Surrogate-model predictions (not first-principles results)

We ran ML-r2SCAN on ZnVNbO$_{6}$ (zinc vanadium niobium oxide) [P-31c, no. 163] and found that its slope of E$_{g}$ versus pressure is -2 meV/GPa.
When C$_{2}$H$_{7}$N$_{4}$KS$_{2}$ [Pnma, no. 62] is calculated with ML-r2SCAN+rVV10, the slope of E$_{g}$ versus pressure is -41 meV/GPa.
When Sr$_{2}$InCuP$_{7}$ (strontium indium copper phosphide) [P-1, no. 2] is calculated with ML-r2SCAN, the slope of E$_{g}$ versus pressure is -12 meV/GPa.
When BaBS2F [P4/nmm] is calculated with ML-r2SCAN+rVV10, the slope of E$_{g}$ versus pressure is -53 meV/GPa.
When SrSi(AsO$_{4}$)$_{2}$ [P-3m1, no. 164] is calculated with ML-r2SCAN, the slope of E$_{g}$ versus pressure is 40 meV/GPa.
We ran ML-r2SCAN on Sr3Ga3NbZr2O14 [P321] and found that its slope of E$_{g}$ versus pressure is 19 meV/GPa.
When CaP2C2 [P-3m1] is calculated with ML-r2SCAN, the slope of E$_{g}$ versus pressure is -52 meV/GPa.
We ran ML-r2SCAN+rVV10 on C$_{4}$H$_{7}$KN$_{2}$O$_{3}$ [C222$_{1}$, no. 20] and found that its slope of E$_{g}$ versus pressure is -17 meV/GPa.